These calculated values have been blurred a little, so none is exact

| Crystal | Space group | System | Theory | Remark | Result |
|---|---|---|---|---|---|
| quartz (O2Si) | P3221 | As-N pair (As(Si)–N(O)) | approximate DFT-HSE06 | - | (0/+) donor level above the valence band 1.75 eV |
| ZnTe | F-43m | Mn migration by the interstitial mechanism, zinc-blende, charge +2, unpaired electrons: 5 | approximate DFT-HSE06 | - | barrier to long-range migration in three dimensions 1.1 eV |
| monoclinic zirconium oxide ZrO2 | P21/c | migration of the K interstitial, monoclinic, q=+1 | approximate DFT-HSE06 | - | migration energy barrier along the [0 1 0] direction 2.88 eV |
| α-Al2O3 | R-3c | C on O's site next to N on O's site | approximate DFT-HSE06 | - | E_bind (positive if bound) for C(O) (q = +2) + N(O) (q = 0) → (C(O)–N(O)) (q = +2) 3.29 eV |
| wurtzite GaN | P63mc | P-S pair (P(N)–S(N)) | approximate DFT-HSE06 | - | E_bind (positive if bound) for P(N) (q = 0) + S(N) (q = +1) → (P(N)–S(N)) (q = +1) -0.1 eV |
| monoclinic HfO2 | - | N-Si pair (N(O)–Si(Hf)) | approximate DFT-HSE06 | - | (-/2+) transition level above the valence band 1.79 eV |
| β-Ga2O3 | C2/m | Al-N pair (Al(Ga)–N(O)) | approximate DFT-HSE06 | - | (0/+) donor level above the valence band 1.28 eV |
| tetragonal HfO4Si | I41/amd | migration of the Sb interstitial, zircon-type, q=+3 | approximate DFT-r2SCAN | - | migration energy barrier along the [0 0 1] direction 1.74 eV |
| diamond cubic Si | Fd-3m | Au-Na pair (Au(Si)–Na(i)) | approximate DFT-HSE06 | - | (-/0) acceptor level above the valence band 0.48 eV |
| zinc-blende BN | - | C-vacancy pair (C(B)–Va(N)) | approximate DFT-HSE06 | C_B–v_N can rearrange into a lower defect; v_N can rearrange into a lower defect | E_bind (positive if bound) for C(B) (q = +1) + Va(N) (q = +1) → (C(B)–Va(N)) (q = +2) -0.12 eV |
| monoclinic indium gallium zinc oxide InGaZnO4 | P2/m | Si-O pair (Si(Ga)–O(i)), atomically ordered alloy | approximate DFT-HSE06 | - | (-/+) transition level above the valence band 1.9 eV |
| bixbyite In2O3 | Ia-3 | Mg on In's site next to Mg on In's site | approximate DFT-HSE06 | - | E_bind (positive if bound) for Fermi level at the conduction band minimum -0.48 eV |